Rough figures, taken from calculations and perturbed at random.

For argon diffusing interstitially in corundum Al₂O₃ (R3̄c, net charge 0) (remark: The lowest form's or the saddle's largest moves, in the smaller cell and then in HSE06, add up to over 0.8 Å, so HSE06's value is less sure), we find the approximate r²SCAN activation barrier for 3D migration (upper bound) to be about 2.8 eV.
Note on N on O's site next to Si on Ge's site in rutile GeO2 (P42/mnm): ΔE relative to the closest pair (lowest found, q = -1, d = 3.35 Å) with approximate r²SCAN is 0.0 eV.
This section concerns the hydrogen-vacancy pair (Hᵢ–V_O) in alpha-Al₂O₃ (R3̄c), whose Eb (> 0 is attractive) for V_O⁰ + Hᵢ⁻ -> (V_O-Hᵢ)⁻ in approximate HSE06 is about 0.10 eV.
Within the approximate r²SCAN approximation, the segregation energy normalised per defect for a Σ9(221) grain boundary in Cu with C in hole 1 and C in hole 3 and O for its roomy atom takes the value about -0.86 eV.
As for substitutional Sb on the As site at the Al₀.₅Ga₀.₅As/GaAs(001) interface (1.56×10¹⁴ per cm²), the E_seg (relative to bulk Al₀.₅Ga₀.₅As) with approximate HSE06 comes out at -0.1 eV.
Modelling the hydrogen-chlorine pair (Hᵢ–Cl_O) in cuprite (Cu₂O) (remark: the host may rearrange around Cl_O(-1); the host may rearrange around H_i(-1)) with approximate r²SCAN, one finds that the Eb (> 0 is attractive) for Cl_O⁻ + Hᵢ⁻ -> (Cl_O-Hᵢ)²⁻ is 0.50 eV.
The approximate r²SCAN value of the metastable (2+/+) charge transition level above the VBM for the oxygen-oxygen pair (O_P–O_P) in zinc-blende GaP is 1.3 eV.
Estimated work of separation for tetragonal Ag₂BaGeS₄(110)/rhombohedral alumina(0001) (approximate r2SCAN+rVV10): about 1.22 J/m2.
